A fitted model's guesses for known or invented materials (not simulated directly)

Calculations on ZnMn2Bi (No. 166) with ML-r2SCAN yield a predicted bandgap energy of 0.00 eV.

Calculations on IrNiCo2 (No. 123) with ML-r2SCAN yield a predicted bandgap energy of 0.00 eV.

Calculations on Ga2ZrMo2 (R-3m) with ML-r2SCAN+rVV10 yield a predicted bandgap energy of 0.00 eV.

With ML-r2SCAN, we obtain for AlFe2SnRh4 (Imm2) a predicted bandgap energy of 0.00 eV.

With ML-r2SCAN, we obtain for Ga2Ni3Mn (No. 164) a predicted bandgap energy of 0.00 eV.

Calculations on Ga7AsO12 (No. 144) with ML-r2SCAN yield a predicted bandgap energy of 3.02 eV.

Calculations on Rh3Ir3Ga2Mn2Th2 (No. 191) with ML-r2SCAN yield a predicted bandgap energy of 0.00 eV.

Calculations on Sn12Sc3Zr2Mg2 (No. 2) with ML-r2SCAN yield a predicted bandgap energy of 0.00 eV.